Estimated by a model fitted to DFT

rutile GeO2 [P42/mnm], magnesium atom occupying a germanium site paired with phosphorus at an oxygen site
functional: ML-HSE06
remark: shallow levels aren't counted
ε(+3/+1) measured down from the conduction band edge: 1.89 eV

TiC, Sn_Ti–V_Ti complex, rock-salt
functional: ML-estimated r2SCAN
rate-limiting migration barrier: 5.02 eV

alpha-Al2O3 [R-3c], molybdenum substituting for aluminum paired with a Sn_Al substitution
functional: ML-estimated HSE06
binding energy of the pair in charge state +2: -0.33 eV

HfSiO4 [I41/amd], -1 state of Ag in interstitial configuration, zircon-type
functional: surrogate HSE06
migration enthalpy: 0.27 eV

β-Ga2O3, extra, interstitial cobalt atom paired with an O_i interstitial
functional: estimated HSE06
binding energy of the +1 complex: 0.59 eV

2H-WS2 [P63/mmc], first-neighbour pair formed by Sc on the W sublattice and the Mo_W substitutional defect
functional: ML-predicted HSE06
energy lowering upon pairing, Mo_W(0) + Sc_W(-1) → Mo_W–Sc_W(-1): -0.11 eV

rutile SnO2 [P42/mnm], Nb atom occupying a Sn site paired with S substituting for O
functional: surrogate HSE06
remark: shallow levels aren't counted
transition level above valence band (+5/+3): 0.67 eV

zinc-blende SiGe, defect pair of a boron-for-silicon substitution and a vanadium interstitial, ordered alloy
functional: ML-estimated HSE06
remark: shallow levels aren't counted
donor level (+/0) above E_v: 0.63 eV

cubic Sc2O3 [Ia-3], extra Be atom between lattice sites immediately neighbouring the Ni_Sc substitutional defect
functional: estimated HSE06
remark: shallow levels aren't counted
ε(0/-1) referenced to the valence band edge: 4.73 eV

diamond-cubic Ge [Fd-3m], Sn on Ge's site next to interstitial F
functional: estimated HSE06
remark: shallow levels aren't counted
E(+1/-1) − E_VBM: 0.12 eV

wurtzite BeO [P63mc], Li on Be's site next to Se on O's site
functional: ML-HSE06
neutral complex dissociation energy: 2.31 eV

Hf0.5Zr0.5O2 in hafnia's polar orthorhombic form, with Hf and Zr in alternate (001) planes, nearest-neighbor pair of titanium at a zirconium site and lanthanum on the hafnium site
functional: ML-HSE06
binding energy for E_F pinned at the host's own trapped hole's level: 0.13 eV